Machine-learning estimates, not calculations

strontium stannate (010) [Pnma] covered by tin(100) [I4₁/amd] by surrogate r2SCAN+rVV10 (remark: this method failed a lab check: work of separation) -> work of separation 1.1 J/m2
yttrium nitride (100) [Fm3̄m] covered by copper dialuminide (110) [I4/mcm] by surrogate r2SCAN+rVV10 (remark: this method failed a lab check: work of separation) -> work of separation 1.59 J/m2
gallium phosphide (100) [F4̄3m] covered by zinc germanium phosphide (100) [I4̄2d] by surrogate r2SCAN+rVV10 -> work of separation 2.47 J/m2
Cs₂Se₃(010) [Cmc2₁] covered by molybdenum mononitride (101̄0) [P6₃mc] by surrogate r2SCAN+rVV10 (remark: this method failed a lab check: work of separation) -> work of separation 0.92 J/m2